crystal; theory; interface energy E_int [J/m²]
H-terminated diamond (111) with a CaGe overlayer; ML-r2SCAN; -0.43
TiIr3 on diamond(001); ML-r2SCAN; 4.08
ZnSe (110) with a MgAu overlayer; ML-r2SCAN; 0.24
CdSe (10-10) with a TaSn2 overlayer; ML-r2SCAN; 0.65
PdSn3 on CdSe(000-1); ML-r2SCAN; 0.44
β-Ga2O3 (100) with a TiNi2Ga overlayer; ML-r2SCAN; -0.25
Si (111) with a NiSb overlayer; ML-r2SCAN; 0.40
AlP (110) with a Lu3Si5 overlayer; ML-r2SCAN; 0.25
Sc on β-Ga2O3(001); ML-r2SCAN; -6.56
H-terminated diamond (110) with a CuAl overlayer; ML-r2SCAN; 0.53
AlGaN2 (0001) with a Cu2Sb overlayer; ML-r2SCAN; 1.35
Si (110) with an Y5Sn3 overlayer, with interfacial S; ML-r2SCAN; -0.55
AlP (001) with a HfMo2 overlayer; ML-r2SCAN; 0.57
TiIr on In2AsP(110); ML-r2SCAN; 0.57
Ga2AsSb (110) with a WB2 overlayer; ML-r2SCAN; 1.67
Si (110) with a Ta3B4 overlayer, with interfacial Ag; ML-r2SCAN; 1.55